ML-DFT-HSE06 gives the point defect H_i in triclinic Ca2O10Si2SnTi (P-1) (remark: further charges may be stable) a (+1/0) thermodynamic transition level above the valence band edge of 3.84 eV.
ML-r2SCAN+rVV10 with HSE06 band edges predicts that the point defect Cl_S in orthorhombic tin(II) sulfide (Pnma) (remark: further charges may be stable) has a (+1/0) thermodynamic transition level above the valence band edge of 1.16 eV.
ML-r2SCAN with HSE06 band edges gives the point defect H_i in tetragonal BaCu2O2 (I4_1/amd) (remark: further charges may be stable) a (+1/0) thermodynamic transition level above the valence band edge of 1.79 eV.
ML-DFT-HSE06 gives Sn on O's site in TiO2 (Pbcn) (remark: further charges may be stable) a (+1/0) thermodynamic transition level above the valence band edge of 3.43 eV.
ML-DD-RSH-CAM gives Ho replacing Ni in nickel oxide (P4_2/mbc, No. 135) (remark: further charges may be stable; 4f levels left out) a (+1/0) thermodynamic transition level above the valence band edge of 4.41 eV.
ML-DFT-HSE06 gives the point defect Ca_Ag in tetragonal AgCuSiTe4Zn (I-4) (remark: further charges may be stable) a (+1/0) thermodynamic transition level above the valence band edge of 0.96 eV.
ML-DFT-HSE06 gives the point defect C_i in monoclinic MnV4H5C4O3 (P2_1/c) (remark: further charges may be stable) a (+1/0) thermodynamic transition level above the valence band edge of 0.72 eV.
ML-DFT-HSE06 gives Ir on Si's site in Ra2SiSe4 (Ama2) (remark: further charges may be stable) a (+1/0) thermodynamic transition level above the valence band edge of 1.00 eV.
ML-DFT-HSE06 predicts that B on Si's site in Cu2BeSiSe4 (I-42m) (remark: further charges may be stable) has a (+1/0) thermodynamic transition level above the valence band edge of 0.01 eV.
ML-DFT-HSE06 gives interstitial Ti in Ba2TiS4 (P21/m) (remark: further charges may be stable) a (+1/0) thermodynamic transition level above the valence band edge of 2.69 eV.
ML-DFT-HSE06 gives the point defect Sr_Ag in tetragonal AgCd2GaS4 (I-42m) (remark: further charges may be stable) a (+1/0) thermodynamic transition level above the valence band edge of 2.10 eV.
ML-DD-RSH-CAM gives interstitial H in PtS2 (R-3m) (remark: further charges may be stable) a (+1/0) thermodynamic transition level above the valence band edge of 1.25 eV.
ML-DFT-HSE06 gives N vacancy in Ba4B2ON4 (Cmce) (remark: further charges may be stable) a (+1/0) thermodynamic transition level above the valence band edge of 3.07 eV.
ML-DFT-HSE06 gives interstitial N in MgSi7N10 (Pc) (remark: further charges may be stable) a (+1/0) thermodynamic transition level above the valence band edge of 1.49 eV.
ML-DFT-HSE06 predicts that the point defect Sr_Zn in tetragonal Ni2S4SrZn (I-42m) (remark: further charges may be stable) has a (+1/0) thermodynamic transition level above the valence band edge of 0.16 eV.
ML-DFT-HSE06 predicts that F on O's site in Ce2O2Te (I4/mmm) (remark: further charges may be stable) has a (+1/0) thermodynamic transition level above the valence band edge of 1.50 eV.
ML-DFT-HSE06 predicts that the point defect F_O in monoclinic magnesium diphosphate (C2/m) (remark: further charges may be stable) has a (+1/0) thermodynamic transition level above the valence band edge of 4.82 eV.
ML-DD-RSH-CAM gives the point defect C_O in tetragonal Ba2NbO6Tl (I4/m) (remark: further charges may be stable) a (+1/0) thermodynamic transition level above the valence band edge of 3.35 eV.
ML-r2SCAN with HSE06 band edges gives the point defect Al_Zn in tetragonal zinc germanate (I-42d) (remark: further charges may be stable) a (+1/0) thermodynamic transition level above the valence band edge of 3.92 eV.
ML-r2SCAN+rVV10 with HSE06 band edges predicts that Br on S's site in TlNdS2 (R-3m) (remark: further charges may be stable; 4f levels left out) has a (+1/0) thermodynamic transition level above the valence band edge of 2.10 eV.
ML-r2SCAN with HSE06 band edges predicts that Ba on Sr's site in Sr(NO3)2 (Pa-3) (remark: further charges may be stable) has a (+1/0) thermodynamic transition level above the valence band edge of 1.08 eV.
ML-r2SCAN with HSE06 band edges predicts that the point defect Li_Sr in orthorhombic GeS4Sr2 (Pnma) (remark: further charges may be stable) has a (+1/0) thermodynamic transition level above the valence band edge of 0.69 eV.
ML-DFT-HSE06 predicts that Sb on Sn's site in Ag2BeSnSe4 (I-4) (remark: further charges may be stable) has a (+1/0) thermodynamic transition level above the valence band edge of 0.91 eV.